Surrogate-model predictions

* Im-3m Fe(110) on Pbcn W2C(101): surrogate r2SCAN+rVV10 work of separation 4.4 J/m2
* cubic gallium phosphide (110) covered by indium monoselenide (0001) (P6<sub>3</sub>/mmc): surrogate r2SCAN+rVV10 work of separation 0.2 J/m2
* silica(100) (P4<sub>1</sub>2<sub>1</sub>2) covered by cubic V<sub>3</sub>Sb(100): surrogate r2SCAN+rVV10 (remark: this method failed a lab check: work of separation) work of separation 2.7 J/m2
* tetragonal magnesium antimonate (001) covered by tetragonal indium bismuthide (001): surrogate r2SCAN+rVV10 (remark: this method failed a lab check: work of separation) work of separation 1.3 J/m2
* hexagonal rhenium(0001) covered by cubic TiIr<sub>3</sub>(110): surrogate r2SCAN+rVV10 work of separation 5.2 J/m2
* rhombohedral RbDyS<sub>2</sub>(0001) covered by rhombohedral bismuth selenide (0001): surrogate r2SCAN+rVV10 work of separation 0.3 J/m2
* cubic lithium bromide (100) covered by hexagonal copper(II) sulfide (0001): surrogate r2SCAN+rVV10 (remark: this method failed a lab check: work of separation) work of separation 0.4 J/m2
* tetragonal platinum manganese (001) covered by hexagonal Ti<sub>2</sub>AlC(0001): surrogate r2SCAN+rVV10 work of separation 4.1 J/m2
* hexagonal Nb<sub>4</sub>AlC<sub>3</sub>(0001) covered by cubic ZrW<sub>2</sub>(110): surrogate r2SCAN+rVV10 work of separation 4.6 J/m2
* tetragonal Ga<sub>2</sub>AsP(001) [zincblende (100)] covered by cubic molybdenum(100): surrogate r2SCAN+rVV10 (remark: this method failed a lab check: work of separation) work of separation 3 J/m2
* orthorhombic YGe<sub>3</sub>(010) covered by orthorhombic YGe(001): surrogate r2SCAN+rVV10 work of separation 1.9 J/m2
* P-6m2 TaN(10-10) on Pnma Li3PO4(100): surrogate r2SCAN+rVV10 (remark: this method failed a lab check: work of separation) work of separation 0.5 J/m2
* P63/mmc Tc(0001) on Pm-3m ScAl3(111): surrogate r2SCAN+rVV10 work of separation 4 J/m2
* orthorhombic calcium titanate (010) covered by orthorhombic yttrium monosilicide (001): surrogate r2SCAN+rVV10 (remark: this method failed a lab check: work of separation) work of separation 1.9 J/m2
* cubic palladium diarsenide (100) covered by cubic copper(111): surrogate r2SCAN+rVV10 work of separation 2.2 J/m2
* hexagonal InGaO<sub>3</sub>(0001) covered by orthorhombic osmium diantimonide (110): surrogate r2SCAN+rVV10 work of separation 1 J/m2
* cubic Co<sub>2</sub>MnGa(110) covered by cubic PaIr<sub>3</sub>(110): surrogate r2SCAN+rVV10 work of separation 4.9 J/m2
* P63/mmc NiSb(0001) on R-3m RbSmO2(10-11): surrogate r2SCAN+rVV10 (remark: this method failed a lab check: work of separation) work of separation 1 J/m2
* K(110) on B-ended MoB2(0001) (rhombohedral MoB2 structure): surrogate r2SCAN+rVV10 (remark: this method has passed no lab check, and failed one on pairs that react) work of separation 1.7 J/m2
* orthorhombic AlGaN<sub>2</sub>(100) [wurtzite (11-20)] covered by orthorhombic Gd<sub>3</sub>NbO<sub>7</sub>(010): surrogate r2SCAN+rVV10 work of separation 1.5 J/m2
* tetragonal lanthanum oxybromide (001) covered by cubic barium selenide (100): surrogate r2SCAN+rVV10 work of separation 0.2 J/m2
* zirconium(0001) bonded to zirconium silicate (101): surrogate r2SCAN+rVV10 (remark: this method failed a lab check: a work of adhesion's change between two substrates) work of separation 2.2 J/m2
* cubic cadmium telluride (110) covered by monoclinic hafnium trisulfide (001): surrogate r2SCAN+rVV10 work of separation 0.2 J/m2
* cubic ScPt(110) covered by tetragonal titanium trialuminide (101): surrogate r2SCAN+rVV10 work of separation 3 J/m2
* orthorhombic ScAlN<sub>2</sub>(010) [wurtzite (10-10)] covered by orthorhombic titanium monosilicide (001): surrogate r2SCAN+rVV10 (remark: this method failed a lab check: work of separation) work of separation 1.9 J/m2
* orthorhombic beryllium silicon nitride (010) covered by cubic YNi<sub>2</sub>(110): surrogate r2SCAN+rVV10 (remark: this method failed a lab check: work of separation) work of separation 2.7 J/m2
* cubic potassium hydride (110) covered by cubic vanadium dihydride (111): surrogate r2SCAN+rVV10 (remark: this method failed a lab check: work of separation) work of separation 0.4 J/m2
* rhombohedral calcium cyanamide (01-12) covered by cubic nickel(111): surrogate r2SCAN+rVV10 (remark: this method failed a lab check: work of separation) work of separation 0.9 J/m2
* orthorhombic tin monosulfide (100) covered by cubic YPt<sub>3</sub>(111): surrogate r2SCAN+rVV10 (remark: this method failed a lab check: work of separation) work of separation 1.7 J/m2
* tetragonal Cr<sub>5</sub>B<sub>3</sub>(001) covered by cubic diiridium phosphide (100): surrogate r2SCAN+rVV10 work of separation 6.8 J/m2
* Pnma TiSi(001) on R-3m RbLaS2(10-14): surrogate r2SCAN+rVV10 (remark: this method failed a lab check: work of separation) work of separation 0.8 J/m2
* hexagonal ruthenium(10-10) covered by cubic MgPd(111): surrogate r2SCAN+rVV10 work of separation 3.4 J/m2